- AgSnO5As (C2/c, no. 15), substitutional chlorine on the oxygen site: ML-DD-RSH-CAM (remark: further charges may be stable) (0/-) CTL above the VBM 3.39 eV
- AcCl3 (P6_3/m, no. 176), substitutional selenium on the chlorine site: ML-hybrid DFT (HSE06) (remark: further charges may be stable) (0/-) CTL above the VBM 2.79 eV